francium aluminum telluride (FrAlTe₂) (C2/c, monoclinic) by ML-r²SCAN+rVV10 => shear modulus μ 6.6 GPa
Au₂O(SeO₃)₂ (Pba2, orthorhombic), Nb_O by ML-DD-RSH-CAM (remark: further charges may be stable) => E(0/+1) - E_VBM 2.29 eV
Y-Pt-Zn compound Y₄Pt₂Zn (R3̄m, rhombohedral) by ML-r2SCAN => shear modulus μ 27.7 GPa
Rb₉NaLi₂Tl₆H₁₈ (P6₃mc, hexagonal) by ML-r2SCAN => hole eff. mass 1.53 m₀